Approximate values: calculated results with some random noise added.

The approximate r2SCAN number for the transition level ε(2−/−) measured from the VBM of Si on As's site next to Zn on Ga's site in zinc-blende GaAs (F-43m) is about 0.2 eV.
Going by approximate HSE06, the transition level ε(0/+) measured from the VBM for a pair made of interstitial fluorine and a gallium vacancy defect in GaN (remark: v_Ga–F_i(0) can rearrange into a lower defect; v_Ga–F_i can rearrange into a lower defect) should be 1.7 eV.
The approximate PBE0 prediction for the transition level ε(0/+) measured from the VBM of a pair made of interstitial fluorine and germanium substituting for silicon in low quartz (SiO2) (remark: Ge_Si–F_i(+1) can rearrange into a lower defect; Ge_Si–F_i can rearrange into a lower defect) is about 1.06 eV.
The approximate r2SCAN number for the transition level ε(−/0) measured from the VBM of a pair made of tungsten substituting for molybdenum and carbon substituting for sulfur in 2H-MoS2 (P6_3/mmc) is 0.48 eV.
When O on P's site next to a vacancy of P in zinc-blende InP (F-43m) (remark: the host may rearrange around O_P–v_P(+2); the host may rearrange around O_P–v_P(0)) is treated with approximate r2SCAN, the transition level ε(0/2+) measured from the VBM is 0.21 eV.
According to approximate r2SCAN, the transition level ε(2−/−) measured from the VBM for a pair made of a gallium vacancy defect and silicon substituting for gallium in GaN equals 1.54 eV.
Note that the approximate PBE0 transition level ε(0/2+) measured from the VBM for a pair made of interstitial hydrogen and interstitial hydrogen in InGaZnO4 (P2/m, compositionally ordered alloy) (remark: at or just beyond a band edge in HSE06) is 3.6 eV.
The predicted transition level ε(0/+) measured from the VBM for an oxygen divacancy in ferroelectric orthorhombic HfO2, using approximate HSE06, is about 3.55 eV.
Applied to Al on Si's site next to interstitial H in α-quartz SiO2 (P3221), approximate r2SCAN gives the transition level ε(0/+) measured from the VBM as 0.47 eV.
